# ML estimates

According to ML-r2SCAN meta-GGA, crystalline RuW/HfSiO4, with 7 interfacial O atoms per nm² (remark: a learned potential made the glass) has an unrelaxed W_sep of 1.13 J/m2.
At the ML-r2SCAN meta-GGA level, largely disordered Rh/ZrO2, with 7 interfacial O atoms per nm² (remark: a learned potential made the glass) shows an unrelaxed W_sep of 1.81 J/m2.
At the ML-r2SCAN meta-GGA level, Ta3Co/HfO2 (remark: a learned potential made the glass) shows an unrelaxed W_sep of 3.35 J/m2.
At the ML-r2SCAN meta-GGA level, TcLa3/HfSiO4 (remark: a learned potential made the glass) shows an unrelaxed W_sep of 2.43 J/m2.